Surrogate-model predictions

{"formula": "Co2Si(100) covered by CrO2(100)", "xc": "ML-predicted r2SCAN+rVV10", "ideal work of separation [J m-2]": 2.34}